At the ML-r²SCAN+rVV10 with HSE06 band edges level, Re(0001) on MgWO4(−111) (wolframite structure) shows an n-SBH of 0.94 eV.
According to ML-r2SCAN, V₂W₂Co₃ (001) (space group C2/m, monoclinic) has a surface energy per unit area of 2.88 J m⁻².
At the ML-r2SCAN level, amorphous Y57Sc28La9Mg6 oxide (remark: a learned potential made the glass) shows a total dielectric constant (electronic + ionic) of 19.4.
According to ML-r²SCAN with HSE06 band edges, the Fe/H-terminated diamond(111) interface (remark: this method failed a lab check) has an n-SBH of 4.73 eV.
At the ML-r2SCAN level, As2TiO5 (space group Im-3) shows a static k value of 31.3.
At the ML-r2SCAN level, TlCu2IrPd8 (space group C2/m) shows a predicted energy gap of 0.00 eV.
At the ML-r2SCAN level, amorphous Sn64In26Al7Zn3 oxide (remark: a learned potential made the glass) shows a total dielectric constant (electronic + ionic) of 14.7.
At the ML-r2SCAN level, AuIn₂S (112̄0) (space group R3̄m, rhombohedral) shows a work function of 4.12 eV.
According to ML-r²SCAN+rVV10 with HSE06 band edges, hexagonal MoSe₂(0001) on an orthorhombic Sr₂Nb₂O₇(010) substrate has an E_v(MoSe₂) - E_v(Sr₂Nb₂O₇) of 2.24 eV.
According to ML-HSE06 + SOC, the interface of In₀.₁₂₅Ga₀.₈₇₅As₀.₀₆₂₅Sb₀.₉₃₇₅ with InₓAl₁₋ₓAs (x = 0.8125), strained to AlSb (001) (remark: this method failed a lab check) has an E_v(In₀.₁₂₅Ga₀.₈₇₅As₀.₀₆₂₅Sb₀.₉₃₇₅) - E_v(In₀.₈₁₂₅Al₀.₁₈₇₅As) of 0.56 eV.
According to an ML model of the study of adsorption in HSE06 (starting from r²SCAN's structures), the (10-11) surface of SrBe3O4 (space group P-62c) has an E_ad of F using HSE06 of -0.19 eV.
According to an ML model of a learned potential, a-Si-La-O-N (cation ratio Si:La = 51:49, N/(N+O) = 0.32) has a mass per unit volume of 4.82 g/cm^3.